Estimated by a model fitted to DFT

surrogate r2SCAN+rVV10 predicts that Pm-3n V3Sn(110) on Pa-3 MgTe2(100) (remark: this method failed a lab check: work of separation) has a W_sep of 3.12 J/m².

surrogate r2SCAN+rVV10 gives fcc Pd(111) on top of tetragonal PtS(101) (remark: this method failed a lab check: work of separation) a W_sep of 2.34 J/m².

surrogate r2SCAN+rVV10 gives triclinic Ca2V2O7(100) on top of hexagonal CdS(11-20) a W_sep of 0.79 J/m².

surrogate r2SCAN+rVV10 gives cubic Mo3Ga(110) on top of fcc Au(100) a W_sep of 3.61 J/m².

surrogate r2SCAN+rVV10 gives Cu3Au(111) on MoSi-ended Mo3Si(001) (A15 structure) (remark: this method has passed no lab check, and failed one on pairs that react) a W_sep of 3.47 J/m².

surrogate r2SCAN+rVV10 gives Pm-3m ScPt3(100) on Fm-3m Li2O(111) (remark: this method failed a lab check: work of separation) a W_sep of 0.99 J/m².

surrogate r2SCAN+rVV10 predicts that TiSi2(010) [Fddd] on top of spinel ZnCr2O4(100) (remark: this method failed a lab check: work of separation) has a W_sep of 2.26 J/m².

surrogate r2SCAN+rVV10 predicts that tetragonal TiAl3(101) on top of cubic Mo3Ga(110) has a W_sep of 4.72 J/m².

surrogate r2SCAN+rVV10 gives bcc W(100) on top of tetragonal Ni3P(100) a W_sep of 5.5 J/m².

surrogate r2SCAN+rVV10 gives hexagonal WN(0001) on top of cubic GeTe(111) (remark: this method failed a lab check: work of separation) a W_sep of 1.85 J/m².

surrogate r2SCAN+rVV10 gives cubic TbHg(110) on top of hcp Er(10-10) a W_sep of 2.27 J/m².

surrogate r2SCAN+rVV10 gives Pt(001) on a Si-terminated La2SiO5(010) (X1 oxyorthosilicate type) substrate (remark: this method failed a lab check: a work of adhesion's change between two substrates) a W_sep of 0.95 J/m².